Estimated by a model fitted to DFT

- rhombohedral LaAlO3 (space group R-3c), Ge_Al–Hf_Al pair: estimated HSE06 hybrid DFT (remark: shallow levels aren't counted) ε(2+/+) − Ev 4.8 eV